Sr2CoGe2O7 (P-421m) / ML-HSE / estimated energy band gap: 3.52 eV
Cs4P2I3Cl9 (P4mm) / ML-HSEsol / estimated energy band gap: 1.67 eV
baryte-type BaSO4(001)–TiAl(101) interface / ML-r²SCAN+rVV10 with HSE06 band edges / φBn: 3.00 eV
HfSn3Se (Pnma), neutral Hf vacancy, Hf-rich / ML-r²SCAN / formation energy E_f: 2.15 eV
Immm Na2PtO2(001) on Pnnm FeAs2(101), coincidence cell 2 / ML-r²SCAN+rVV10 with HSE06 band edges / Ev(Na2PtO2) - Ev(FeAs2): -0.47 eV
Pnma Sb2S3(100) on I-42d MgSiAs2(110) / ML-r²SCAN+rVV10 with HSE06 band edges / Ev(Sb2S3) - Ev(MgSiAs2): -0.83 eV
In0.25Ga0.75Sb/In0.875Al0.125As0.625Sb0.375 heterojunction, coherently strained to (001)-oriented InAs / ML-HSE06+SOC (remark: this method failed a lab check) / Ev(In0.25Ga0.75Sb) - Ev(In0.875Al0.125As0.625Sb0.375): 0.37 eV
SnReO3 (010) (C2/c), from the bulk band edges / ML-r²SCAN+U / valence band maximum below the vacuum level: 4.65 eV
I4/mmm In(101)/P6_3/mmc YSF(0001) / ML-r²SCAN+rVV10 (remark: this method failed a lab check) / work of separation: 0.37 J/m^2
In4ZnMgSi2N8 (P1) / ML-r²SCANh / electronic part of the relative permittivity (εel): 5.33
Hg0.25Zn0.6875Cd0.0625S0.5Se0.5/In0.25Ga0.75As0.4375Sb0.5625 heterojunction, coherently strained to (001)-oriented InP / ML-HSE06+SOC (remark: this method failed a lab check) / Ec(In0.25Ga0.75As0.4375Sb0.5625) - Ec(Hg0.25Zn0.6875Cd0.0625S0.5Se0.5): 0.24 eV
Er2Rb2O3S (P3m1) / ML-r²SCAN+rVV10 / formation enthalpy: -2.88 eV/atom